Approximate values from a learned model (not calculations)

| crystal | symmetry | case | method | remark | result |
|---|---|---|---|---|---|
| Be$_{3}$Cd$_{2}$Ta$_{6}$O$_{20}$ | No. 1 | neutral vacant oxygen site, O-rich | ML-r2SCAN+U | - | defect formation enthalpy ΔH$_{f}$ 5.2 eV |
| Suzuki-phase Na$_{6}$MgBr$_{8}$ | - | - | ML-r2SCAN meta-GGA | - | hole eff. mass 3 m_e |
| CaBi$_{2}$/GaN(0001) contact | - | - | ML-r2SCAN with HSE06 band edges | this method failed a lab check | Schottky barrier Φ$_{n}$ 0.8 eV |
| KRb2P3O9 | Pnma | - | ML-r2SCAN meta-GGA | - | conduction-band effective mass 0.5 m_e |
| TaPO5 | R3m | N on O's site | ML-r2SCAN with HSE06 band edges | further charges may be stable | (0/+) charge transition level above the VBM 1.1 eV |
| ordered Ti$_{0.25}$Hf$_{0.75}$S$_{2}$ | No. 2 | vacant titanium site, in the growth that favours it most | ML-r2SCAN with HSE06 band edges | further charges may be stable | midgap formation energy 2.6 eV |
| magnesium orthotellurate | No. 148 | nitrogen substitutional on oxygen, in the growth that favours it most | ML-r2SCAN with HSE06 band edges | further charges may be stable | midgap formation energy 4.4 eV |
| SrScGaO4 | C2/m | - | ML-r2SCAN, quasi-harmonic to first order | - | mean linear thermal expansion coefficient at 300 K from r2SCAN 7 10⁻⁶/K |
| Pd(001) on TiSi(210) (FeB structure) | - | - | ML-r2SCAN+rVV10 | this method failed a lab check | reversible work per unit area to separate the interface into two free surfaces 4.4 J m⁻² |
| Li$_{6}$SrTi$_{2}$Zr$_{2}$N$_{8}$ | No. 166 | - | ML-HSE06 hybrid DFT | - | predicted band gap 1.8 eV |
| TlRb(O$_{2}$)Cl | No. 8 | - | ML-r2SCAN+rVV10 | - | predicted band gap 1.0 eV |
| Zr$_{5}$Sn$_{2}$Si$_{2}$ | No. 64 | - | ML-r2SCAN meta-GGA | - | predicted band gap 0.0 eV |
| melt-quenched amorphous Ge$_{50}$S$_{6}$Sb$_{6}$Te$_{38}$ | - | - | ML-r2SCAN+rVV10 | a learned potential made the glass | mass per unit volume 5.4 g/cm³ |
| GaN/In$_{x}$Ga$_{1-x}$N (x = 0.375) interface on a (0001) GaN substrate | - | - | ML-HSE06 + SOC | this method failed a lab check | electron barrier from GaN into In$_{0.375}$Ga$_{0.625}$N -1.0 eV |
| Cu$_{3}$Mo/a-HfO$_{2}$ interface | - | - | ML-r2SCAN meta-GGA | a learned potential made the glass | unrelaxed interfacial separation energy per unit area 1.4 J m⁻² |
| CaZnSe$_{2}$ | No. 33 | - | ML-r2SCAN and r2SCAN+rVV10 | - | ε(0) 8 |
| O$_{8}$H$_{8}$Hg$_{2}$N$_{16}$ | No. 14 | - | ML-r2SCAN+rVV10 | - | hole eff. mass 6 m_e |
| MgNi$_{2}$Sn | No. 225 | one tin and one magnesium atom with their lattice sites swapped, charge: 0 | ML-r2SCAN meta-GGA | - | formation energy of a pair of neighbouring anti-site defects 0.8 eV |
| Pd$_{5}$Tl$_{2}$ | No. 72 | - | ML-r2SCAN meta-GGA | - | G-modulus 32 GPa |
| melt-quenched amorphous Ta$_{0.35}$Ti$_{0.3}$Bi$_{0.21}$Zr$_{0.14}$O$_{2.07}$ | - | - | ML-r2SCAN meta-GGA | a learned potential made the glass | static relative permittivity ε$_{r}$ 25 |
| ZnInAlO$_{4}$ | No. 63 | nitrogen substitutional on oxygen, in the growth that favours it most | ML-r2SCAN with HSE06 band edges | further charges may be stable | midgap formation energy 3.0 eV |
| AgGeInS4 | P2_1 | (30-4) facet, from the bulk band edges | ML-r2SCAN+rVV10 | - | IP 6.5 eV |
| Li$_{4}$CaBi$_{2}$ | No. 166 | chlorine substitutional on calcium, in the growth that favours it most | ML-r2SCAN with HSE06 band edges | further charges may be stable | midgap formation energy 1.4 eV |
| P42/mnm IrO2(101) on F-43m AlP(110) | - | - | ML-r2SCAN+rVV10 with HSE06 band edges | this method failed a lab check | Schottky barrier Φ$_{n}$ 1.1 eV |
| Rh$_{2}$TiAl | No. 139 | - | ML-r2SCAN meta-GGA | - | bulk modulus K 216 GPa |
| SrRh$_{2}$Al$_{2}$ | No. 129 | - | ML-r2SCAN, from the Fermi surface | - | mean plasma frequency 3.7 eV |
| (0001)-oriented Li$_{3}$Se$_{2}$ surface | No. 194 | - | ML-r2SCAN meta-GGA | - | r²SCAN adsorption energy of H 0.3 eV |
| YPb$_{3}$/Si(001) contact, with segregated As | - | - | ML-r2SCAN with HSE06 band edges | this method failed a lab check | Schottky barrier Φ$_{n}$ 0.1 eV |
| Cr$_{6}$Cu$_{3}$Si$_{3}$B$_{5}$ | No. 47 | - | ML-r2SCAN meta-GGA | - | plasma energy ħω_p 1.9 eV |
| LiMnRhSiN$_{4}$ | No. 82 | - | ML-r2SCAN meta-GGA | - | bulk modulus K 165 GPa |
| melt-quenched amorphous HfLaAlYO$_{x}$N$_{y}$ (Hf:La:Al:Y = 48:19:17:16, O:N = 50:50) | - | - | ML-r2SCAN meta-GGA | a learned potential made the glass | static relative permittivity ε$_{r}$ 22 |
| (10$\bar{1}$0)-oriented Mg$_{2}$Ni$_{7}$ surface | No. 162 | - | ML-DFT (PBEsol) | - | E$_{vac}$ − E$_{F}$ 4.2 eV |